Estimates, from a fitted model

Columns: ML-estimated energy of formation [eV/atom]; ML-estimated bulk modulus K [GPa]; ML-estimated volume per atom [Å³ per atom]; ML-estimated thermal conductivity λ [W/m·K]; ML-estimated melting point T_m [K]
Hg0.4Zn0.6Se: -0.58, 58, 25, 1.08, 1300
Cd0.54Zn0.46O (Fm-3m): -1.5, 160, 11.6, 4.95, 1600
Cr2CdBi2O7: -1.7, 130, 12.6, 1.45, 1600
Tb2Ga3I15: -1.0, 12, 41, 0.56, 700
EuZn11: -0.23, 75, 16.3, 25.1, 1000
Ce0.4Nd0.6O1.925: -3.7, 170, 13.9, 6.1, 2600
Sr7Ti(BO3)6: -3.1, 61, 12.9, 1.88, 1500
RbEu2InI8: -1.5, 13, 44, 0.482, 780
CaTiSe3: -1.6, 55, 23, 0.77, 1300
Fe0.01Cr1.99O3: -2.4, 230, 9.6, 14.1, 2500
Sr4CrFe6O16: -2.3, 100, 13.5, 3.29, 1600
Ba5Ce3Sn21: -0.60, 42, 30, 6.9, 1200
Ce3Si8Fe2: -0.66, 110, 17.6, 3.10, 1600
K2CoO2: -1.4, 37, 19.4, 2.14, 1200
Fe5Ga3: -0.15, 130, 12.9, 10.6, 1300
CsGeBrF8: -2.0, 15, 17.4, 0.83, 500